Machine-learning estimates, not calculations

compound	functional	remark	result
Pbcn V2C(010) on P6/mmm SrPd5(11-21)	ML-predicted r2SCAN+rVV10	-	work of separation per unit area 3.8 J/m2
Pm-3m TaIr3(100) on Pnnm CrB4(101)	ML-predicted r2SCAN+rVV10	-	work of separation per unit area 5.5 J/m2
Ni3Ge(111)/InF3(01-12) stack	ML-predicted r2SCAN+rVV10	this method failed a lab check: work of separation	work of separation per unit area 0.7 J/m2
Au(001) on MoN(10−10) (δ-MoN structure)	ML-predicted r2SCAN+rVV10	this method has passed no lab check, and failed one on pairs that react	interface separation energy 1.8 J/m2
CaTi2O4(021)/MgGeO3(110) stack	ML-predicted r2SCAN+rVV10	this method failed a lab check: work of separation	work of separation per unit area 2 J/m2
Os(0001)/TaN-terminated ε-TaN-structured TaN(0001)	ML-predicted r2SCAN+rVV10	this method has passed no lab check, and failed one on pairs that react	interface separation energy 3.5 J/m2
YB4(110)/GaGeTe(0001) stack	ML-predicted r2SCAN+rVV10	this method failed a lab check: work of separation	work of separation per unit area 1 J/m2
Ti2AlC(0001)/SrAg5(0001) stack	ML-predicted r2SCAN+rVV10	-	work of separation per unit area 3 J/m2
Mg(0001)/Hf-terminated SrHfO3(010)	ML-predicted r2SCAN+rVV10	this method failed a lab check: a work of adhesion's change between two substrates	interface separation energy 0.8 J/m2
CoGe2(110)/SrAs(10-10) stack	ML-predicted r2SCAN+rVV10	this method failed a lab check: work of separation	work of separation per unit area 1.7 J/m2
In(001)/BaPd(010) stack	ML-predicted r2SCAN+rVV10	-	work of separation per unit area 1.3 J/m2
TiGa3(001)/PtSe2(0001) stack	ML-predicted r2SCAN+rVV10	-	work of separation per unit area 1.4 J/m2
P6/mmm LaCu2(10-11) on I41/a BaAu2O4(100)	ML-predicted r2SCAN+rVV10	this method failed a lab check: work of separation	work of separation per unit area 4.1 J/m2
HfRu(100)/NiSi(001) stack	ML-predicted r2SCAN+rVV10	-	work of separation per unit area 4.5 J/m2
Co2FeAl(100)/cubic ZnS(100) stack	ML-predicted r2SCAN+rVV10	this method failed a lab check: work of separation	work of separation per unit area 2.3 J/m2
Os(10-10)/Bi2TeO5(100) stack	ML-predicted r2SCAN+rVV10	this method failed a lab check: work of separation	work of separation per unit area 1.4 J/m2
GdAlO3(110)/ZnSiO3(100) stack	ML-predicted r2SCAN+rVV10	-	work of separation per unit area 2.1 J/m2
MnPd(001)/MgB2(10-11) stack	ML-predicted r2SCAN+rVV10	-	work of separation per unit area 3.2 J/m2
Ta(110)/BaAgSb(0001) stack	ML-predicted r2SCAN+rVV10	this method failed a lab check: work of separation	work of separation per unit area 0.7 J/m2
Sr2Ta2O7(010)/monoclinic Ga2O3(100) stack	ML-predicted r2SCAN+rVV10	-	work of separation per unit area 0.8 J/m2
Au(111)/Na2O(111)	ML-predicted r2SCAN+rVV10	this method failed a lab check: a work of adhesion's change between two substrates	interface separation energy 0.7 J/m2
Li(110) on CaTiO3(100) (orthorhombic perovskite structure)	ML-predicted r2SCAN+rVV10	this method failed a lab check: a work of adhesion's change between two substrates	interface separation energy 1.4 J/m2
Cu(110)/YGe3(001) stack	ML-predicted r2SCAN+rVV10	-	work of separation per unit area 2.5 J/m2
P21/m Ir4Si5(001) on Pnma NiGe(101)	ML-predicted r2SCAN+rVV10	-	work of separation per unit area 2.8 J/m2
Pnma Ni2Si(001) on Fm-3m ZrB12(100)	ML-predicted r2SCAN+rVV10	-	work of separation per unit area 3.5 J/m2
Pt(001)/Bi2O3(−101)	ML-predicted r2SCAN+rVV10	this method failed a lab check: a work of adhesion's change between two substrates	interface separation energy 1.3 J/m2
AlGaAs2(001) [zincblende (100)]/Mg3Sb2(0001) stack	ML-predicted r2SCAN+rVV10	-	work of separation per unit area 1.1 J/m2
P63/mmc Ti3AlC2(0001) on C2/c SnNb2O6(100)	ML-predicted r2SCAN+rVV10	this method failed a lab check: work of separation	work of separation per unit area 1.8 J/m2
MnSb(10-10)/Si3Ge(210) [diamond structure (310)] stack	ML-predicted r2SCAN+rVV10	this method failed a lab check: work of separation	work of separation per unit area 1.8 J/m2
Cd(0001)/TaN-terminated ε-TaN-structured TaN(11−21)	ML-predicted r2SCAN+rVV10	this method has passed no lab check, and failed one on pairs that react	interface separation energy 1.7 J/m2
HoTe(100)/SrNbO3(010) stack	ML-predicted r2SCAN+rVV10	-	work of separation per unit area 1.6 J/m2
tetragonal BaTiO3(210)/BaMgF4(010) stack	ML-predicted r2SCAN+rVV10	-	work of separation per unit area 0.8 J/m2